Surrogate-model predictions

P21/m ZrTe3(001) on Fm-3m ScN(100) was studied in surrogate r2SCAN+rVV10 (remark: this method failed a lab check: work of separation), where its ideal work of separation (W_sep) equals 0.6 J m⁻².
Within surrogate r2SCAN+rVV10, Co2FeAl(110)/BAs(110) (remark: this method failed a lab check: work of separation) is found to have an ideal work of separation (W_sep) of 2.5 J m⁻².